Task: estimate the ML-r2SCAN+rVV10 result for Ca₂YHfBi₄ in P2/m.
Answer: estimated energy band gap 0.00 eV

Q: What does ML-r2SCAN with HSE06's shift give for amorphous Sn45Sb29Sc26 oxide (remark: a learned potential made the glass; this method failed a lab check)?
A: The estimated Tauc bandgap E_g is 3.13 eV.

Q: What does ML-r2SCAN+rVV10 with HSE06 band edges give for the Cr (110)–single-layer PtSe₂ interface (remark: this method failed a lab check)?
A: The n-SBH is 1.24 eV.

Q: What does ML-r²SCAN give for the (110) surface of Ca₂CdS₃ in Fdd2 (from the bulk band edges)?
A: The ionization potential is 5.79 eV.

Task: estimate the ML model of a dielectric-dependent hybrid+SOC result for the β-Al₁.₂₅In₀.₂₅Ga₀.₅O₃/β-AlGa₀.₅In₀.₅O₃ interface (substrate: β-Al₀.₂₅Ga₁.₇₅O₃(010)) (remark: this method failed a lab check).
Answer: valence band discontinuity ΔE_v (positive if higher in β-Al₁.₂₅In₀.₂₅Ga₀.₅O₃) -0.11 eV

Q: What does ML-r2SCAN+U give for the Cr_Mg–Mg_Cr double antisite in MgCrF₅ in C2/c (charge: 0)?
A: The formation energy of a pair of neighbouring anti-site defects is 1.53 eV.

Q: What does ML-r2SCAN+rVV10 give for the (111) surface of FeRh3B in Pm-3m?
A: The surface energy γ is 2.37 J/m².

Q: What does ML-r²SCAN give for an AlRu gate electrode on SiO₂ (remark: a learned potential made the glass; this method failed a lab check)?
A: The eWF is 4.03 eV.

Q: What does ML-r2SCAN+rVV10 give for a neutral missing O atom in ScTaO₄ in P2/c (O-rich)?
A: The defect formation enthalpy ΔH_f is 6.69 eV.

Q: What does ML-r2SCAN+rVV10 with HSE06 band edges give for the AuAl₂ (111)–single-layer SnSe₂ interface (remark: this method failed a lab check)?
A: The n-SBH is 0.07 eV.

Task: estimate the ML-HSE result for the (001) surface of BaTb₂MgO₅ in Pnma (from the bulk band edges) (remark: 4f levels left out).
Answer: ionization potential 5.24 eV

Task: estimate the ML-r2SCAN+rVV10 result for Fm-3m KF(100) on Fm-3m ScN(100) (remark: this method failed a lab check).
Answer: interfacial work of separation 0.45 J/m²

Q: What does ML-r²SCAN give for amorphous 52.9SiO₂–17.6Y₂O₃–29.4TiO₂ (mol%) (remark: a learned potential made the glass)?
A: The formation energy per atom is -3.23 eV per atom.

Task: estimate the ML-r²SCAN result for crystalline Zr3AlN4 on amorphous Al2O3 (remark: a learned potential made the glass).
Answer: unrelaxed W_sep 1.90 J/m²

Task: estimate the ML-r2SCAN+rVV10 with HSE06 band edges result for cubic LiZn (100) on top of rhombohedral Ba₂PCl (0001) (remark: this method failed a lab check).
Answer: n-SBH 0.70 eV

Task: estimate the ML-r2SCAN+rVV10 with HSE06 band edges result for a cubic SiC₂N₄ (100)/trirutile MgTa₂O₆ (101) junction.
Answer: valence band discontinuity ΔE_v (positive if higher in SiC₂N₄) 0.81 eV

Q: What does an ML model of a dielectric-dependent hybrid+SOC give for the β-Ga₀.₇₅Al₁.₂₅O₃/β-Al₀.₂₅In₀.₂₅Ga₁.₅O₃ interface (substrate: β-In₀.₅Ga₁.₅O₃(001)) (remark: this method failed a lab check)?
A: The conduction band discontinuity ΔE_c (positive if higher in β-Al₀.₂₅In₀.₂₅Ga₁.₅O₃) is -0.95 eV.

Task: estimate the ML model of a dielectric-dependent hybrid+SOC result for β-Al1.5In0.25Ga0.25O3/β-Al0.75Ga1.25O3 on β-Al1.5Ga0.5O3(001) (remark: this method failed a lab check).
Answer: conduction band discontinuity ΔE_c (positive if higher in β-Al₀.₇₅Ga₁.₂₅O₃) -0.16 eV

Task: estimate the ML-r²SCAN result for Mg₅RhSi in Fm-3m.
Answer: bulk modulus B 66 GPa

Q: What does ML-r²SCAN give for Na₃Sc₂NpS₆ in C2/m?
A: The m_e* is 0.72 m_0.

Q: What does ML-r2SCAN with HSE06 band edges give for substitutional Sb on the Ge site in tetragonal garnet CaGeO₃ (remark: further charges may be stable)?
A: The acceptor ionization energy (0/1-) is 3.85 eV.

Task: estimate the ML-r2SCAN with HSE06 band edges result for TaIr3 on Ga2AsP(001) (remark: this method failed a lab check).
Answer: n-SBH 0.92 eV

Q: What does an ML model of a dielectric-dependent hybrid+SOC give for β-AlGaO3/β-Al0.5In0.5GaO3 on β-Al1.25Ga0.75O3(−201) (remark: this method failed a lab check)?
A: The conduction band discontinuity ΔE_c (positive if higher in β-Al₀.₅In₀.₅GaO₃) is -0.95 eV.

Q: What does ML-r²SCAN give for Ag₄Cd₃Al in P4/mmm?
A: The ħω_p is 7.92 eV.